* Mn6Al5Si6(112) surface (#107): ML-BEEF-vdW, on RPBE's structures adsorption energy of CH3 by BEEF-vdW 0.34 eV
* BaCa2Ge4 (Immm), (100) surface: ML-RPBE adsorption energy of OH by RPBE -1.45 eV
* Ti3Zn4AlSb4 (R3m), (0001) surface: ML-RPBE adsorption energy of H by RPBE -0.04 eV
* Ho10Se19(001) surface (#86): an ML model of the study of adsorption in HSE06 (starting from r2SCAN+rVV10's structures) adsorption energy of O by HSE06 1.03 eV
* Hf2Mn3V5GaIr3(110) surface (#87): ML-RPBE adsorption energy of H by RPBE -0.71 eV
* SrPt2Al3(11-3) surface (#12): an ML model of the study of adsorption in HSE06 (starting from r2SCAN's structures) adsorption energy of OH by HSE06 -1.68 eV
* MnWO4 (manganese tungsten oxide) (#12), (110) slab: an ML model of the study of adsorption in HSE06+D4 (starting from r2SCAN's structures) adsorption energy of O by HSE06+D4 2.36 eV
* MgRh2Sn (Fm-3m), (110) surface: an ML model of the study of adsorption in HSE06 (starting from r2SCAN's structures) adsorption energy of H by HSE06 -0.78 eV
* CeCo4Ga(010) surface (#65): ML-RPBE adsorption energy of CH3 by RPBE 0.49 eV
* Nb4C3(061) surface (#65): ML-DFT (r2SCAN) adsorption energy of S by r2SCAN -3.28 eV
* TbAgSn (P63mc), (10-12) surface: ML-DFT (r2SCAN) adsorption energy of O by r2SCAN -2.55 eV
* Mg4Pd2ThS8(10-1) surface (#5): an ML model of the study of adsorption in HSE06+D4 (starting from r2SCAN+rVV10's structures) adsorption energy of CO by HSE06+D4 -1.05 eV